Rough figures, taken from calculations and perturbed at random

crystal	system	method	remark	binding energy (positive if they attract) (F_O(+1) + N_i(+1) → F_O–N_i(+2)) [eV]
monoclinic HfO2	pair made of a F dopant on an O site and the N interstitial	approximate hybrid DFT (HSE06)	F_O–N_i can rearrange into a lower defect; N_i can rearrange into a lower defect	-0.17